In place of calculations or measurements, all entries below give a machine-learned model's estimate of what the named method would yield. Some random noise has been added.

At the estimated HSE06 level, the binding energy (positive if they attract) (between neutral defects) for a Ru dopant on a Zn site paired with Au at an interstitial site in zincblende ZnS is about 2.8 eV.
For Se on P's site next to Si on P's site in zinc-blende GaP (F-43m), the binding energy of the complex (neutral defects, isolated defects minus complex) at the estimated HSE06 level of theory is 1.8 eV.
The estimated HSE06 functional places the E_b for neutral pair from neutral constituents (> 0 is attractive) for a vacancy of Te next to Si on Te's site in ZnTe (F-43m) at about 2.09 eV.
The estimated HSE06 association energy (positive if bound) for neutral defects for a Ba(Si)-C(i) pair in zircon-type hafnium silicate is 4.3 eV.
Evaluating the binding energy (positive if they attract) (between neutral defects) for Pd_i-Pt_C in carbon (C) (Fd-3m, no. 227) with estimated HSE06 gives about 3.6 eV.
In the case of a Mo–H defect pair (Mo_i–H_i) in GaP, the binding energy Eb (isolated defects minus complex) for neutral defects from estimated HSE06 is about 1.31 eV.
Based on estimated HSE06, the binding energy (positive if they attract) (between neutral defects) for the complex formed by a beryllium-for-zirconium substitution and a carbon-for-zirconium substitution in zircon-type ZrSiO4 is estimated at 1.9 eV.
[estimated HSE06] The binding energy (positive if they attract) (between neutral defects) for the Co interstitial paired with a F atom occupying a Se lattice site in 2H-WSe2 (P63/mmc) is 0.2 eV.
What does estimated HSE06 give for the binding energy for neutral pair from neutral constituents (> 0 is attractive) of Se on O's site next to interstitial F in tetragonal SrTiO3 (I4/mcm)? about 0.4 eV.
